Formula; Space group; Functional; Result
Lu12Mo4C5N3; C2/m; ML-r²SCAN; elastic constant (C66) 78.1 GPa
Ca2Ni4InGe3; P-4m2; ML-r²SCAN; highest plasma frequency 4.94 eV
orthorhombic IrMnNb; Imma, orthorhombic; ML-r²SCAN; elastic constant (C33) 365 GPa
tetragonal PtPd4In6Ta2Yb; P-4m2, tetragonal; ML-r²SCAN; net moment 0.001 μB/atom